Estimated by a model fitted to DFT

* I4/mmm ZrH2(101) on Fm-3m Ag(110): surrogate r2SCAN+rVV10 ideal work of separation 2 J m-2
* I4/mmm TiAl3(001) on C2/m TaAs2(20-1): surrogate r2SCAN+rVV10 ideal work of separation 2.9 J m-2
* Gd2BiO2(001) [I4/mmm] on top of FeAs2(101) [Pnnm]: surrogate r2SCAN+rVV10 (remark: this method failed a lab check: work of separation) ideal work of separation 2.6 J m-2
* LuPd(100) [Pm-3m] on top of CoPt(001) [P4/mmm]: surrogate r2SCAN+rVV10 ideal work of separation 4 J m-2
* R-3m PtTe(0001) on Fm-3m CaO(100): surrogate r2SCAN+rVV10 (remark: this method failed a lab check: work of separation) ideal work of separation 0.6 J m-2
* TlBiTe2(01-12) [R-3m] on top of PbI2(0001) [P63mc] [4H polytype]: surrogate r2SCAN+rVV10 ideal work of separation 0.2 J m-2
* InP(100) [F-43m] on top of Sr3Sn2O7(100) [Cmcm]: surrogate r2SCAN+rVV10 ideal work of separation 1 J m-2
* I4/mmm VNi3(112) on P-3m1 SrMg2Bi2(10-11): surrogate r2SCAN+rVV10 (remark: this method failed a lab check: work of separation) ideal work of separation 1.9 J m-2
* Rh(111)/rock salt-structured TaC(110) interface: surrogate r2SCAN+rVV10 (remark: this method has passed no lab check, and failed one on pairs that react) ideal work of separation 5.3 J m-2
* La(001)/rutile-structured MgF2(100) interface: surrogate r2SCAN+rVV10 (remark: this method failed a lab check: a work of adhesion's change between two substrates) ideal work of separation 0.5 J m-2
* Au(001)/CrB-structured TaB(111) interface: surrogate r2SCAN+rVV10 (remark: this method has passed no lab check, and failed one on pairs that react) ideal work of separation 3.3 J m-2
* I4/mmm NbGa3(112) on Fm-3m Ag(100): surrogate r2SCAN+rVV10 ideal work of separation 2.1 J m-2
* TaGe2(10-10) [P6222] on top of Sr4As2O(001) [I4/mmm]: surrogate r2SCAN+rVV10 (remark: this method failed a lab check: work of separation) ideal work of separation 1.6 J m-2
* Cmcm CaAg(010) on Cmcm HfGe2(021): surrogate r2SCAN+rVV10 ideal work of separation 1.7 J m-2
* Pd3Sn(110) [Pm-3m] on top of InN(11-20) [P63mc]: surrogate r2SCAN+rVV10 (remark: this method failed a lab check: work of separation) ideal work of separation 2.1 J m-2
* Pt2Ge(11-21) [P-62m] on top of CuSe2(010) [Pnnm]: surrogate r2SCAN+rVV10 ideal work of separation 1.3 J m-2
* La2BiO2(103) [I4/mmm] on top of Co(111) [Fm-3m]: surrogate r2SCAN+rVV10 ideal work of separation 1.8 J m-2
* Ag2ZnSnS4(103) [I-42m] on top of Ge(110) [Fd-3m]: surrogate r2SCAN+rVV10 ideal work of separation 1.3 J m-2
* CdO(100) [Fm-3m] on top of Cs2PbCl6(100) [Fm-3m]: surrogate r2SCAN+rVV10 ideal work of separation 0.2 J m-2
* LaMg(100) [Pm-3m] on top of MoP(0001) [P-6m2]: surrogate r2SCAN+rVV10 ideal work of separation 3.3 J m-2
* Ir(111)/FeSi-structured RhSi(110) interface: surrogate r2SCAN+rVV10 (remark: this method has passed no lab check, and failed one on pairs that react) ideal work of separation 3.9 J m-2
* TaN(10-11) [P-62m] on top of PrCd(100) [Pm-3m]: surrogate r2SCAN+rVV10 ideal work of separation 2.8 J m-2
* Ta(110) [Im-3m] on top of ZnGa2O4(110) [Fd-3m]: surrogate r2SCAN+rVV10 (remark: this method failed a lab check: work of separation) ideal work of separation 3.2 J m-2
* TaSi2(0001) [P6422] on top of AlTi4N3(0001) [P63/mmc]: surrogate r2SCAN+rVV10 ideal work of separation 5.2 J m-2
* Ni3C(01-12) [R-3c] on top of Ta2Si(112) [I4/mcm]: surrogate r2SCAN+rVV10 ideal work of separation 5.4 J m-2
* Zr(10-11) [P63/mmc] on top of Sr2NBr(10-11) [R-3m]: surrogate r2SCAN+rVV10 (remark: this method failed a lab check: work of separation) ideal work of separation 1 J m-2
* ScNi2(111) [Fd-3m] on top of SrCaGe(001) [Pnma]: surrogate r2SCAN+rVV10 (remark: this method failed a lab check: work of separation) ideal work of separation 2.3 J m-2
* Ni(001) on MoO2(−101) (tugarinovite structure): surrogate r2SCAN+rVV10 (remark: this method has passed no lab check, and failed one on pairs that react) ideal work of separation 2.2 J m-2
* RuAl(110)/TiO2(100) (rutile type) interface: surrogate r2SCAN+rVV10 (remark: this method failed a lab check: a work of adhesion's change between two substrates) ideal work of separation 1.3 J m-2
* Pm-3m TiIr3(100) on Pm-3m VIr3(110): surrogate r2SCAN+rVV10 ideal work of separation 5.9 J m-2
* NbPd3(101) [I4/mmm] on top of HgCdO2(100) [C2/m]: surrogate r2SCAN+rVV10 (remark: this method failed a lab check: work of separation) ideal work of separation 3.8 J m-2
* PdTe2(0001) [P-3m1] on top of Pt(100) [Fm-3m]: surrogate r2SCAN+rVV10 ideal work of separation 2.6 J m-2